Estimated by a model fitted to DFT

According to surrogate HSE06, bismuth on a lattice site next to an interstitial sodium atom (Bi_{Si}–Naᵢ) in Si-I has a binding energy of the complex for Bi_{Si}¹⁺ + Naᵢ¹⁺ -> (Bi_{Si}–Naᵢ)²⁺ (positive if bound) of -0.34 eV.
At the ML-HSE06 level, a substitutional magnesium impurity at the hafnium site next to a substitutional phosphorus impurity at the hafnium site (Mg_{Hf}–P_{Hf}) in HfZrO₄ (#7) (an ordered alloy) shows a binding energy of the complex for EF at midgap (positive if bound) of 0.73 eV.
According to ML-predicted HSE06, a substitutional arsenic impurity at the silicon site next to an interstitial lithium atom (As_{Si}–Liᵢ) in 4H-SiC has a binding energy of the complex for As_{Si}¹⁺ + Liᵢ¹⁺ -> (As_{Si}–Liᵢ)²⁺ (positive if bound) of -0.39 eV.
According to estimated r²SCAN, Co migration by the interstitial mechanism in Al2O3 (C2/m) (θ-phase, charge +2) has a migration barrier of 0.46 eV.
At the surrogate HSE06 level, a substitutional sulfur impurity at the nitrogen site next to a nitrogen-site vacancy (S_{N}–V_{N}) in hexagonal GaN shows a binding energy of the complex for S_{N}¹⁺ + V_{N}¹⁻ -> (S_{N}–V_{N})⁰ (positive if bound) of 1.03 eV.
At the ML-estimated r²SCAN level, interstitial vanadium diffusion in ZrO₂ (#14) (monoclinic, 5+ charge state) shows a migration barrier of 1.96 eV.
At the ML-predicted HSE06 level, zinc on a lattice site next to an interstitial beryllium atom (Zn_{Ge}–Beᵢ) in diamond-cubic Ge shows a binding energy of the complex for Zn_{Ge}²⁻ + Beᵢ²⁺ -> (Zn_{Ge}–Beᵢ)⁰ (positive if bound) of 1.58 eV.
According to ML-predicted HSE06, a substitutional carbon impurity at the arsenic site next to a substitutional indium impurity at the gallium site (C_{As}–In_{Ga}) in zinc-blende GaAs (#216) has a binding energy of the complex for C_{As}¹⁻ + In_{Ga}⁰ -> (C_{As}–In_{Ga})¹⁻ (positive if bound) of 0.07 eV.